Estimates, from a fitted model

Working with Si0.9Ge0.1O2? Remember its ML-estimated E_g is 7.59 eV.
In Rb3Na3Cd12As10 the ML-estimated elastic constant C13 is 22 GPa at room temperature.
The ML-estimated relative permittivity of RbBiSi2O6 is generally given as 9.9.
SnBa2? ML-estimated electron effective mass is 0.249 m₀.
Importantly, the ML-estimated Poisson's ratio of W0.9Hf0.1C1.007 is 0.20.
The ML-estimated bandgap of W0.4S0.6O3 takes the value 3.50 electronvolts.
RT ML-estimated Youngs modulus of Si2Zr3Ta2N3: 330 GPa
One useful number: CuMnO3 has an ML-estimated bulk modulus of 100 GPa.